Machine-learning estimates, not calculations

Mg(0001)/MoB2(01-12) / estimated r2SCAN+rVV10 / work of separation: 2.67 J/m²
Ca4Bi2O(001)/Tl2PtCl6(100) / estimated r2SCAN+rVV10 / work of separation: 0.54 J/m²
I4/mcm CuAl2(211) on P-43m Cu3TaSe4(110) / estimated r2SCAN+rVV10 (remark: this method failed a lab check: work of separation) / work of separation: 0.98 J/m²
Nb3Te(100)/In(110) / estimated r2SCAN+rVV10 / work of separation: 2.4 J/m²